Neural-network predictions for materials that may not exist (not first-principles results):

We ran ML-r2SCAN+rVV10 with HSE06 band edges on orthorhombic ZnGeN2(100)/orthorhombic CsPbBr3(010) and found that its barrier height for electrons going from CsPbBr3 to ZnGeN2 is 0.21 eV.

We ran ML-r2SCAN+rVV10 on CaPr6Mn6Sb8At2 (P2/c, no. 13) (at 300 K) and found that its heat-capacity-weighted phonon–phonon linewidth in per cent of frequency is 1.27.

We ran ML-hybrid DFT (HSE06) on Na2GeO3 (P6_3/mmc, no. 194) and found that its α_e is 6.41 Å³ per formula unit.

When La3CrTi3O12 (P1) is calculated with ML-r2SCAN+U, the rate of change of the band gap with pressure is -16 meV/GPa.

When CuAu(101) bonded to Pt2Si(101) is calculated with ML-r2SCAN+rVV10 (remark: this method failed a lab check), the contact angle (CA) is 40 degrees.

When CsPr6H6I5Br9 (C2, no. 5) is calculated with ML-r2SCAN shifted to the HSE06 gap+SOC, the photon energy hν at the 10 per micron onset of direct absorption is 2.25 eV.

We ran ML-r2SCAN+rVV10 on ZrCu2As2 (P6_3/mmc, no. 194) and found that its imaginary part of the dielectric constant due to interband transitions at 0.75 eV is 26.9.

We ran ML-DFT (r2SCAN) on SrMgNiGe2 (I-4m2) and found that its CIELAB lightness is 72.2.